{"compound": "LaYSn2O7", "space_group": "Fd-3m", "method": "ML-r2SCAN meta-GGA", "lattice vibrational free energy at 50 K [meV per atom]": 62}
{"compound": "hafnium monosulfide", "space_group": "No. 74", "method": "ML-r²SCAN+rVV10", "lattice vibrational free energy at 50 K [meV per atom]": 40}